Rough figures, taken from calculations and perturbed at random

approximate HSE06 gives the nearest-neighbour pair of Nb on the Hf sublattice and Zr at a site normally held by Hf in monoclinic HfO2 [P21/c] a binding energy (positive if they attract) (Nb_Hf(0) + Zr_Hf(0) → Nb_Hf–Zr_Hf(0)) of -0.08 eV. approximate HSE06 predicts that the 1NN complex of Be substituting for Al with an extra H atom between lattice sites in wurtzite AlN has a binding energy (positive if they attract) (Fermi level at mid-gap) of 1.46 eV. approximate HSE06 predicts that a single N atom replacing S adjacent to C on the S sublattice in bulk 2H-MoS2 has a binding energy, neutral complex from neutral partners of 0.79 eV. approximate HSE06 predicts that Cl in place of one C atom next to P in place of one C atom in 4H-SiC has a neutral-state association energy of 0.27 eV. approximate HSE06 predicts that Mg substituting for Ga and a vacant Ga site on neighbouring sites in alpha-GaN (remark: Mg_Ga–v_Ga(-4) may not be converged; Mg_Ga–v_Ga can rearrange into a lower defect) has a binding energy (positive if they attract) (Mg_Ga(-1) + v_Ga(-3) → Mg_Ga–v_Ga(-4)) of -1.38 eV. approximate HSE06 gives the first-neighbour pair formed by substitutional Ga on the Zn site and one O atom in an interstitial position in InGaZnO4 [P2/m] (an ordered alloy) a complex binding energy with E_F at mid-gap of -0.1 eV. approximate HSE06 predicts that an interstitial O atom in the first coordination shell of an extra O atom between lattice sites in beta-Ga2O3 [C2/m] (remark: O_i–O_i(-4) may not be converged) has a binding energy (positive if they attract) (Fermi level at the conduction band's bottom) of -0.03 eV. approximate HSE06 predicts that one W atom in place of a host Hf atom immediately neighbouring one C atom in place of a host O atom in HfZrO4 [Pc] (an ordered alloy) (remark: some electrons of C_O–W_Hf(-4) may be the host's own) has a binding energy (attraction positive) for C_O(-2) + W_Hf(-2) → C_O–W_Hf(-4) of 0.28 eV. approximate HSE06 gives Hf substituting for Al paired with an Al vacancy in α-Al2O3 (remark: v_Al can rearrange into a lower defect) a neutral-state association energy of 6.66 eV. approximate HSE06 predicts that Zn substituting for In beside a W atom occupying an In site in c-In2O3 has a binding energy (positive if they attract) (Fermi level at the conduction band's bottom) of 1.07 eV. approximate HSE06 predicts that substitutional Cl on the Se site directly beside the H interstitial in bulk 2H-WSe2 has a binding energy (attraction positive) for Cl_Se(0) + H_i(0) + e⁻ → Cl_Se–H_i(-1) of 0.67 eV. approximate HSE06 gives substitutional La on the Zr sublattice next to N in place of one O atom in zircon, ZrSiO4 a complex binding energy, La_Zr(-1) + N_O(0) → La_Zr–N_O(-1) of 0.22 eV. approximate HSE06 predicts that Si substituting for Hf paired with an O vacancy in hafnon, HfSiO4 (remark: some electrons of v_O(-3) may be the host's own) has a binding energy evaluated at the conduction band's bottom of -1.17 eV. approximate HSE06 gives the Mg-on-Zr substitution and the Hf_Zr substitutional defect side by side in monoclinic ZrO2 [P21/c] an association energy for Hf_Zr(0) + Mg_Zr(0) → Hf_Zr–Mg_Zr(0) of 0.11 eV. approximate HSE06 predicts that a nearest-neighbor pair of sulfur in place of one oxygen atom and a Cl_O substitution in wurtzite ZnO (remark: the host may rearrange around S_O(+2)) has an equilibrium binding energy at the valence band's top of -0.53 eV. approximate HSE06 gives O on the As sublattice directly beside one Sn atom in place of a host Ga atom in zinc-blende GaAs (remark: the host may rearrange around O_As(-1)) a binding energy (positive if they attract) (O_As(-1) + Sn_Ga(+1) → O_As–Sn_Ga(0)) of 0.24 eV. approximate HSE06 predicts that interstitial H beside a Si_Ge substitution in quartz-type GeO2 (remark: the host may rearrange around Si_Ge–H_i(-1); the host may rearrange around H_i(-1)) has a charge-conserving binding energy for Si_Ge(0) + H_i(-1) → Si_Ge–H_i(-1) of 0.19 eV. approximate HSE06 predicts that substitutional boron on the silicon sublattice next to a silicon vacancy in SiGe, ordered as zinc blende (the real alloy is random) (remark: B_Si–v_Si can rearrange into a lower defect; B_Si(-1) can rearrange into a lower defect) has a binding energy (positive if they attract) (B_Si(-1) + v_Si(0) → B_Si–v_Si(-1)) of -0.27 eV.